Note: every value here is a machine-learned estimate of the named method's result; none was calculated or measured. Some random noise has been added.

If ML-r²SCAN+rVV10 is used for Sn (100) deposited over 12.3 atoms/nm² of oxygen on Ti-terminated Ti₃SiC₂ (0001) (remark: this method has passed no lab check, and failed one on pairs that react), the resulting relaxed separation work is 0.7 J m-2.
According to ML-r²SCAN, the best-site segregation energy for the O_i defect where Hf meets Si (110) (remark: an idealized interface) equals about -1.76 eV.
Using ML-HSE, we find that the total vacancy-dopant binding energy for a cluster of one Zn and one Si substituted next to a vacancy in diamond-cubic Ge (Fd-3m) (remark: all defects neutral) is about 1.2 eV.
ML-HSE | N on O's site next to Zn on Al's site in rhombohedral LaAlO3 (R-3c) | pairing energy for neutral pair from neutral constituents (isolated defects minus complex) | 0.58 eV
Density functional theory with ML-r²SCAN puts the separation energy per unit area (after relaxation, impurity kept on the side that minimizes the energy) for Cu (001) in contact with RuB₂ (110) across an interface containing 1.0e15 magnesium atoms per square centimetre (remark: not checked against measurements) at 2.5 J m-2.
ML-r²SCAN+rVV10 predicts the impurity-modified work of separation for Ta (110) in contact with tetragonal zirconia-structured ZrO₂ (001) across an interface containing sulfur at 11.6 atoms per nm² (remark: this method failed a lab check: a work of adhesion's change between two substrates) to be 0.4 J m-2.
For the CoAl (110)/ε-TaN-structured TaN (112̄0) interface after the addition of 3.8 atoms of boron per square nanometre (remark: this method has passed no lab check, and failed one on pairs that react), the work of separation after relaxation expected from ML-r²SCAN+rVV10 is about 2.42 J m-2.
Checked the ML-HSE complex binding energy for neutral pair from neutral constituents (positive if bound) for the complex formed by a hydrogen interstitial and cobalt incorporated on the hafnium sublattice in o-hafnia (Pca21) and got 6.02 eV.
The predicted binding energy (positive if they attract) (between neutral defects) for the carbon–nitrogen complex ($\mathrm{C_{Ge}}$–$\mathrm{N_{i}}$) in zincblende Si$_{0.5}$Ge$_{0.5}$ (No. 216, an ordered alloy), using ML-HSE, is about 1.39 eV.
For a complex of Fe incorporated on the Ge sublattice and Fe in an interstitial position (Fe_{Ge}–Fe_{i}) in tetragonal germanium dioxide, the association energy (isolated defects minus complex) for neutral pair from neutral constituents expected from ML-HSE is about 3.9 eV.
For substitutional boron on the Ge site at an interface site in the La₅Si₃/Ge (001) stack (remark: an idealized interface), ML-r²SCAN gives the dopant segregation energy (best interface site relative to the semiconductor interior, negative if the interface is preferred) as -0.63 eV.
As for diamond-cubic Ge (Fd-3m) containing molybdenum at an interstitial site attached to a vacancy with four Si on neighbouring lattice sites, the interstitial detachment energy (cost of moving the added interstitial far from the cluster, all species neutral) with ML-HSE comes out at 3.91 eV.
With the ML-r²SCAN functional, the segregation energy per atom (most stable interface position minus a position inside the semiconductor) for copper at an interstitial site at the plane of contact between Al and Si (111) (remark: an idealized interface) works out to about -1.5 eV.
Within the ML-r²SCAN approximation, the minimum segregation energy (interface minus semiconductor interior, at the most favourable site) for the phosphorus-on-Ge substitution at the Ge (111) face beneath a layer of Hf₃Si₂ (remark: an idealized interface) takes the value about -2.1 eV.
Our ML-r²SCAN estimate of the relaxed interfacial work of separation for an interface holding 3.6e14 atoms/cm² of hydrogen between Sn (100) and RuB₂ (110) (remark: not checked against measurements) is 0.9 J m-2.
